Surrogate-model predictions for real and hypothetical materials (not simulated directly):

| Crystal | Space group | System | Method | Remark | Result |
|---|---|---|---|---|---|
| Tl₄SnO₄ (thallium tin oxide) | P1̄, no. 2 | (011) face | ML-r²SCAN | - | ionization energy 4.9 eV |
| Ba3Sr3Zn2Ag2Pd8 | P-1 | - | ML-r²SCAN | - | shear modulus 21 GPa |
| AgMnTe₄ (silver manganese telluride) | C2/m, no. 12 | - | ML-r2SCAN+D4 | - | energy of formation -0.2 eV/atom |
| GaN/amorphous Sn₀.₈Er₀.₂O₁.₆ interface | - | - | ML-r2SCAN with hybrid band edges | a learned potential made the glass; this method failed a lab check; 4f levels left out | electron barrier -0.9 eV |
| Zn₂AuO₃ (zinc gold oxide) | P2/m, no. 10 | (201) face | ML-r²SCAN | - | work function 5.5 eV |
| fcc Pd(111)/rock-salt KI(110) Schottky contact, coincidence cell 3 | - | - | ML-r2SCAN+rVV10 with HSE06 band edges | this method failed a lab check | electron barrier 2.0 eV |
| NbCo₆Ga₅ intermetallic | Cmmm, no. 65 | - | ML-r²SCAN | - | plasma frequency 3.4 eV |
| junction between In₀.₄₃₇₅Ga₀.₅₆₂₅As₀.₀₆₂₅P₀.₉₃₇₅ and In₀.₁₂₅Al₀.₈₇₅As₀.₁₂₅P₀.₈₇₅, coherently strained to (001)-oriented GaAs | - | - | ML-HSE06 + SOC | this method failed a lab check | hole barrier from the first layer into the second 0.4 eV |
| Hf₅MnSn₁₀RuRh₅ | P3̄1m, no. 162 | - | ML-r²SCAN | - | estimated band gap 0.0 eV |
| Ba₂Fe₃Te₉ (barium iron telluride) | P3̄m1, no. 164 | - | ML-r²SCAN | - | shear modulus 14 GPa |
| Tl2FeBr4 | P4/mmm | - | ML-r²SCAN | - | bulk modulus 17 GPa |
| MgSc₃As₃ (magnesium scandium arsenide) | P4/mmm, no. 123 | - | ML-r2SCAN+rVV10 | - | plasma frequency 2.7 eV |
| CaY₄Al₂SeS₉ | C2/m, no. 12 | S(Se), defect formation energy minimized over growth conditions | ML-r2SCAN+rVV10 with HSE06 band edges | further charges may be stable | formation energy with Fermi level in mid gap -0.1 eV |
| BaRh₂Mg₂ intermetallic | Fddd, no. 70 | V(Ba)⁰, Ba-rich conditions | ML-r²SCAN | - | defect formation energy 3.1 eV |
| SrAgAsS₃ | Pmn2₁, no. 31 | Mn(Ag) | an ML model of the study of a defect (r2SCAN+rVV10, against HSE06's band edges) | further charges may be stable | defect's formation energy in mid-gap, under the growth that favours it 0.8 eV |
| RhO₂/ZnO(101̄0) | - | - | ML-r2SCAN with HSE06 band edges | this method failed a lab check | electron barrier 1.1 eV |